Estimated by a model fitted to DFT

| Crystal | Symmetry | System | Functional | Migration barrier [eV] |
|---|---|---|---|---|
| SiO2 | P3221 | F migration by the interstitial mechanism, α-quartz, charge +1 | ML-estimated HSE06 | 1.68 |
| zinc-blende GaP | - | migration of the Ta interstitial, charge state +2 | ML-estimated r2SCAN | 1.83 |
| orthorhombic Si2N2O | - | migration of the As interstitial, charge state +3 | ML-HSE06 | 1.01 |
| anatase TiO2 | - | migration of the Cr interstitial, charge state +4 | ML-HSE06 | 1.4 |
| tetragonal ZrO2 | - | migration of the Mn interstitial, charge state +4 | estimated HSE06 | 2.49 |
| corundum Al2O3 | - | migration of the Se interstitial, charge state 0 | ML-estimated r2SCAN | 1.57 |
| rhombohedral YOF | - | migration of the S interstitial, charge state 0 | surrogate HSE06 | 1.12 |
| wurtzite GaN | - | migration of the Sc interstitial, charge state +3 | estimated HSE06 | 1.7 |